These calculated values have been blurred a little, so none is exact

| Crystal | Symmetry | Case | Method | Binding energy (N_{O}[−1] + Y_{Hf}[−1] → (N_{O}–Y_{Hf})[−2], positive means attraction) [eV] |
|---|---|---|---|---|
| HfO2 | Pca21 | N on O's site next to Y on Hf's site | approximate HSE06 hybrid DFT | -0.4 |